Estimates, from a fitted model

# ML-estimated Debye θ [K]; ML-estimated room-temperature thermal conductivity [W/(m K)]; ML-estimated volume per atom [Å³]
TiPd2Ge 230, 7.5, 14.91
ClPtGe 220, 6.9, 20.0
BPdRh 330, 21.8, 11.75
PrGa2Co2 (I4/mmm) 310, 15.0, 17.03
Sr2Mn3P2O2 310, 2.89, 16.73
Mg1 Pt1 Sb1 (No. 216) 260, 47.7, 20.4
Ba0.92Ni4Sb5.6Sn6.4 270, 17.4, 23.1
S6 Sb3 Sc1 240, 1.06, 23.3
F1 Zn3 300, 44.6, 13.94
Na0.3Ba0.7Cu3Ru4O12 500, 5.6, 10.52
Pd1 Ru1 410, 84, 14.10
Al1 Ge2 Hf1 340, 26.1, 17.59
Ni2 P3 480, 21.2, 13.40
Al1 Cd3 Ge7 Ho6 Na1 280, 6.0, 21.7
Au1 Gd1 Pt4 240, 17.0, 17.46
Ca2Y(ZnO2)4 440, 3.10, 12.91
Ca1 Sn1 Y1 270, 4.07, 29.2
C1 Er1 Ge1 Mo2 350, 15.4, 15.53
LuIn6Cu6 270, 36.8, 17.59
BaGa6O10 450, 3.73, 12.51
La1 Ni1 Si3 440, 25.6, 17.35
Pd0.04Ni0.96Fe1.05Sb (F-43m) 310, 16.6, 15.85
Sc3Ru2 320, 29.5, 18.58
B1 O17 P2 Yb7 410, 2.44, 12.03
Li2PtH2 330, 42.3, 9.79
Cd2 Ge2 Y1 270, 15.9, 21.5
Ba1 Sb2 Sr1 190, 1.21, 38.2
TbHfP 290, 12.6, 21.0
Co1 Ge1 Mo1 Os1 280, 7.5, 13.46
As2Ru2Au 270, 11.4, 16.07
Mn2SnRu 310, 6.7, 15.21
indium(III) chloride (InCl3) 170, 1.69, 26.5